Predictions of a model fitted to DFT for real and hypothetical materials:

When the In0.125Al0.1875Ga0.6875Sb/In0.4375Al0.5625As0.5625Sb0.4375 interface grown on GaSb(001) is calculated with ML-HSE06 with spin–orbit coupling (remark: this method failed a lab check), the CBO (In0.4375Al0.5625As0.5625Sb0.4375 − In0.125Al0.1875Ga0.6875Sb) is -0.14 eV.